Machine-learning estimates, not calculations

We ran ML-HSE06 on the Ba_Hf-N_i associate in monoclinic HfO2 in P21/c and found that its binding energy (Ba_Hf[-2] + N_i[-3] → (Ba_Hf-N_i)[-5], positive means attraction) is -0.73 eV. When the Be_Si-Fe_i associate in zincblende SiC is calculated with surrogate HSE06, the binding energy (neutral defects, positive means attraction) is 4.18 eV.